Calculated results with some random noise added

crystal; space group; system; functional; remark; result
GaAs; F-43m; H migration by the interstitial mechanism, zinc-blende, charge +1; approximate DFT (r2SCAN); -; barrier to long-range migration in three dimensions 0.81 eV
BAs; F-43m; Mo migration by the interstitial mechanism, zinc-blende, charge 0; approximate hybrid DFT (HSE06); In r2SCAN the search met a form with two or more host atoms on other elements' sites, 2.7 eV under the path's top; barrier to long-range migration in three dimensions 4.37 eV
Ge; Fd-3m; vacancy-assisted diffusion of substitutional Ga on Ge sites, diamond-cubic, q=-2, unpaired electrons: 1; approximate hybrid DFT (HSE06); "The final single points moved r2SCAN's barrier by -0.14 eV, so it depends on the k-points, or on which electronic state a run finds; At the lowest form or the saddle a carrier is only weakly bound, and spreads over much of the supercell; The program warned of excitonic_instability at the lowest form or on the highest hop, so an electronic state may not be the lowest"; barrier to long-range migration in three dimensions 0.91 eV
ZrO2; P21/c; vanadium migration by the interstitial mechanism, monoclinic, charge +2, unpaired electrons: 3; approximate DFT (r2SCAN); -; Em along [1 0 1] 2.39 eV
Sc2O3; Ia-3; interstitial P diffusion, bixbyite, q=-1; approximate hybrid DFT (HSE06); -; barrier to long-range migration in three dimensions 1.16 eV
GaN; P6_3mc; vacancy-assisted diffusion of substitutional P on N sites, wurtzite, q=+1; approximate DFT (r2SCAN); -; barrier to long-range migration in three dimensions 4.84 eV
InGaAs2; P-4m2; interstitial Ta diffusion, ordered zinc-blende, q=+2, unpaired electrons: 1; approximate DFT (r2SCAN); The search reached its limit of time before it had tried every likely hop, so a lower path is likelier than usual; 2D migration barrier in the (0 0 1) plane 0.8 eV
SnO2; P4_2/mnm; vacancy-assisted diffusion of substitutional Mg on Sn sites, rutile, q=-6; approximate hybrid DFT (HSE06); "r2SCAN's barrier changed by -0.51 eV from the smaller supercell to the larger, so it may not be converged in the cell's size; The guest and the vacancy have formal charges of one sign, so they may repel, and be kept together only by the definition; In r2SCAN a form with the empty site further from the guest, or the host further rearranged, lies up to 1.0 eV below the lowest compact form; In r2SCAN, at the lowest form, a mostly filled level lies 0.35 eV above the host's conduction edge, so with that method's gap the defect may not hold this charge there"; barrier to long-range migration in three dimensions 1.43 eV
TiO2; P4_2/mnm; interstitial Be diffusion, rutile, q=+2; approximate DFT (r2SCAN); -; Em along [0 0 1] 1.19 eV
ZnSe; F-43m; vacancy-assisted diffusion of substitutional Si on Zn sites, zinc-blende, q=0; approximate hybrid DFT (HSE06); -; barrier to long-range migration in three dimensions 2.42 eV
AlAs; F-43m; H migration by the interstitial mechanism, zinc-blende, charge -1; approximate DFT (r2SCAN); -; barrier to long-range migration in three dimensions 1.49 eV
CdTe; F-43m; interstitial Br diffusion, zinc-blende, q=+1; approximate DFT (r2SCAN); -; barrier to long-range migration in three dimensions 0.36 eV
C; Fd-3m; interstitial Br diffusion, diamond-cubic, q=-1; approximate DFT (r2SCAN); r2SCAN's barrier changed by +0.36 eV from the smaller supercell to the larger, so it may not be converged in the cell's size; barrier to long-range migration in three dimensions 5.71 eV
BeO; P63mc; Zn migration by the interstitial mechanism, wurtzite, charge 0; approximate hybrid DFT (HSE06); -; 2D migration barrier in the (0 0 1) plane 1.34 eV
Cu2O; Pn-3m; interstitial F diffusion, cuprite, q=-1; approximate hybrid DFT (HSE06); The lowest form's or the saddle's largest moves, in the smaller cell and then in HSE06, add up to over 0.8 Å, so HSE06's value is less sure; barrier to long-range migration in three dimensions 0.61 eV
BN; F-43m; interstitial K diffusion, zinc-blende, q=+1; approximate DFT (r2SCAN); -; barrier to long-range migration in three dimensions 1.48 eV